Surrogate-model predictions

{"compound": "cubic calcium fluoride", "system": "nitrogen at the fluorine position next to a calcium vacancy defect (N_F–Vac_Ca)", "method": "surrogate HSE06", "complex binding energy (neutral pair from neutral constituents, positive = bound) [eV]": 5.45}